Surrogate-model predictions

Compound  Method  Remark  Work of separation [J/m²]
indium monosulfide (100)/zinc germanium arsenide (110) interface  ML-predicted r2SCAN+rVV10  -  0.7
Ni(111) on Ti2N(110) (anti-rutile structure)  ML-predicted r2SCAN+rVV10  this method has passed no lab check, and failed one on pairs that react  3.9
antimony trisulfide (100)/chromium sulfide bromide (001) interface  ML-predicted r2SCAN+rVV10  -  0.2
Pm-3m NdZn(100) on P63/mmc Nb2AlC(0001)  ML-predicted r2SCAN+rVV10  -  3.5
magnesium indium sulfide (100)/lanthanum nitride (100) interface  ML-predicted r2SCAN+rVV10  -  0.8
titanium monoselenide (10-10)/indium bismuthide (001) interface  ML-predicted r2SCAN+rVV10  -  0.5
divanadium carbide (111)/iron platinum (101) interface  ML-predicted r2SCAN+rVV10  -  3.8
Sc₃InN(100)/cesium germanium iodide (11-20) interface  ML-predicted r2SCAN+rVV10  this method failed a lab check: work of separation  1.6
diplatinum silicide (100)/strontium titanate (100) interface  ML-predicted r2SCAN+rVV10  this method failed a lab check: work of separation  1.3
RbDyO₂(0001)/Gd₃BiO₃(20-1) interface  ML-predicted r2SCAN+rVV10  -  0.7
Zr(0001) on TiO2(110) (brookite structure)  ML-predicted r2SCAN+rVV10  this method failed a lab check: a work of adhesion's change between two substrates  3.1
zirconium tritelluride (001)/ditungsten boride (001) interface  ML-predicted r2SCAN+rVV10  -  2.5
Pd₃Sn(111)/silica(101) [I-42d] interface  ML-predicted r2SCAN+rVV10  this method failed a lab check: work of separation  1.8
PdCoO₂(0001)/NbIr₃(110) interface  ML-predicted r2SCAN+rVV10  -  4.9
Ca₃AsN(110)/Ca₃GeO(110) interface  ML-predicted r2SCAN+rVV10  -  2.4
chromium antimonide (10-10)/strontium(10-10) interface  ML-predicted r2SCAN+rVV10  -  1.6
I4/mcm Fe2B(101) on Immm Sr2PdO3(001)  ML-predicted r2SCAN+rVV10  this method failed a lab check: work of separation  1.2
dimolybdenum nitride (001)/ScPt(110) interface  ML-predicted r2SCAN+rVV10  -  2.9
ditantalum nitride (11-2-1)/VIr₃(111) interface  ML-predicted r2SCAN+rVV10  -  4.9
YGe₃(001)/SmSI(0001) interface  ML-predicted r2SCAN+rVV10  this method failed a lab check: work of separation  0.3
yttrium monoselenide (100)/LaZn₅(10-10) interface  ML-predicted r2SCAN+rVV10  -  1.5
chromium monoboride (111)/Zr₂Ni(211) interface  ML-predicted r2SCAN+rVV10  -  4.5
LaCu₂(10-10)/dizirconium silicide (101) interface  ML-predicted r2SCAN+rVV10  -  3.2
lead(001) deposited on V-terminated SrVO₃(001)  ML-predicted r2SCAN+rVV10  this method has passed no lab check, and failed one on pairs that react  0.6